Surrogate-model predictions

Calculations on C2/m NbSb2(20-1) on P-3m1 La2O3(01-11) with surrogate r²SCAN+rVV10 (remark: this method failed a lab check: work of separation) yield a work per unit area to separate the interface into two free surfaces of 0.8 J/m^2.

With surrogate r²SCAN+rVV10, we obtain for BiGaO₃(001) (Pcca) on InGaN₂(010) (Pmc2₁) [wurtzite (10-10)] a work per unit area to separate the interface into two free surfaces of 1.6 J/m^2.

With surrogate r²SCAN+rVV10, we obtain for Cu₂WS₄(001) (I4̄2m) on Ba₂ZrS₄(001) (I4/mmm) a work per unit area to separate the interface into two free surfaces of 0.3 J/m^2.

Calculations on PtS(101) (P4₂/mmc) on RbAu(110) (Pm3̄m) with surrogate r²SCAN+rVV10 yield a work per unit area to separate the interface into two free surfaces of 1 J/m^2.

Calculations on Nb₄O₅(100) (P4₂/nmc) on SiO₂(001) (P4₁2₁2) with surrogate r²SCAN+rVV10 (remark: this method failed a lab check: work of separation) yield a work per unit area to separate the interface into two free surfaces of 2.9 J/m^2.

With surrogate r²SCAN+rVV10, we obtain for LaPt₂(110) (Fd3̄m) on NbGa₃(112) (I4/mmm) a work per unit area to separate the interface into two free surfaces of 2.8 J/m^2.

Calculations on ZrH₂(101) (I4/mmm) on NiS(112̄0) (R3m) with surrogate r²SCAN+rVV10 yield a work per unit area to separate the interface into two free surfaces of 2.1 J/m^2.

Calculations on Ru(101̄0) (P6₃/mmc) on BaF₂(110) (Fm3̄m) with surrogate r²SCAN+rVV10 (remark: this method failed a lab check: work of separation) yield a work per unit area to separate the interface into two free surfaces of 1 J/m^2.